Values estimated by a neural network for known or invented materials (not calculations).

compound, method, remark, work of separation [J/m²]
Al3Sc(111) on WO2(100) (tugarinovite structure), ML-r2SCAN+rVV10, this method failed a lab check, 2.01
Ga(010)/InTaO₄(1̄11) interface, ML-r2SCAN+rVV10, this method failed a lab check, 1.06
W(110)/baddeleyite-type ZrO₂(111) interface, ML-r2SCAN+rVV10, this method failed a lab check, 1.85
Ni(001)/VSi₂(112̄1) interface, ML-r2SCAN+rVV10, this method failed a lab check, 4.54
CuZn(110)/ZnWO₄(010) interface, ML-r2SCAN+rVV10, this method failed a lab check, 0.68
Be(0001)/ZrO2-terminated BaZrO₃(001) interface, ML-r2SCAN+rVV10, this method failed a lab check, 1.08
Cu(001)/Sr-terminated SrSnO₃(010) interface, ML-r2SCAN+rVV10, this method failed a lab check, 0.89
K(110)/Ga-terminated Ti₂GaC(0001) interface, ML-r2SCAN+rVV10, this method failed a lab check, 1.03